Values estimated by a neural network for materials that may not exist:

ML-r2SCAN+rVV10 predicts that amorphous Y0.61Hf0.21Al0.18O1.605 (remark: a learned potential made the glass) has a mass density of 5.85 g/cm3. ML-r2SCAN+rVV10 predicts that amorphous Ba0.55Ti0.45O1.45 (remark: a learned potential made the glass) has a mass density of 4.73 g/cm3. ML-r2SCAN predicts that amorphous Co56Au24B20 (remark: a learned potential made the glass) has a mass density of 11.38 g/cm3. ML-r2SCAN+rVV10 predicts that amorphous Sn0.76Ge0.13Ga0.11O1.94 (remark: a learned potential made the glass) has a mass density of 6.21 g/cm3. ML-r2SCAN+rVV10 gives amorphous La0.06As0.53Te0.19Se0.22 (remark: a learned potential made the glass) a mass density of 5.02 g/cm3. ML-r2SCAN+rVV10 predicts that amorphous Zr64Al36 oxide (remark: a learned potential made the glass) has a mass density of 4.82 g/cm3. ML-r2SCAN+rVV10 gives amorphous Al46Y29Hf19Si6 oxide (remark: a learned potential made the glass) a mass density of 5.16 g/cm3. ML-r2SCAN+rVV10 predicts that amorphous Hf0.88Nb0.11Ti0.01O2.06 (remark: a learned potential made the glass) has a mass density of 8.90 g/cm3.